Estimates, from a fitted model

# ML-estimated high-frequency dielectric constant
Al$_{0.64}$In$_{0.13}$Ga$_{0.23}$N$_{0.8}$Sn$_{0.2}$ = 6.1
CoFeYb$_2$O$_6$ = 5.7
PSbTeS$_2$ = 10.5
GaAs$_{0.99}$N$_{0.01}$ (F-43m, No. 216) = 11.1
SnCuS$_3$ (P-1, No. 2) = 8.5
Mg$_4$Er$_3$Ba$_2$P$_7$ = 8.6
YbB$_3$O$_6$ (C2, No. 5) = 2.92
Pt$_2$S$_6$Sn = 10.8
Mg0.3Cd0.7Cl2 = 3.08
Bi$_2$FeS$_4$ = 11.2
Zn$_3$As$_2$Se$_8$ = 7.4
SbP = 23.7
ZrNaCl$_5$ = 2.96
RbSbTe$_2$Se$_2$F$_6$ = 4.05
RbFeW$_2$O$_8$ = 3.50
Sn2Sb2SeS4 = 12.2
PtI = 8.9
Al$_{0.91}$Sc$_{0.09}$N = 4.35
MnRb$_2$O$_4$ = 3.27
PbTl$_2$O$_2$ = 7.9
Ba$_{0.08}$Sr$_{0.92}$F$_2$ (Fm-3m, No. 225) = 2.05
LaNb0.06Ta0.94O4 = 4.56
TiCoYbO$_5$ = 4.89
MgN$_3$ = 3.04
NiIn$_2$Se$_4$ = 8.5
LaCl2.85Br0.15 = 3.46
Cl$_{0.3}$Re$_{0.7}$C$_5$BrO$_5$ = 3.12
VBr$_3$O = 4.36
CoAl$_2$Na$_2$Ba$_2$O$_7$ = 2.94
NbLaS$_4$ = 8.6
SnNbRbO$_5$ = 3.73
BeEuIF$_3$ = 2.62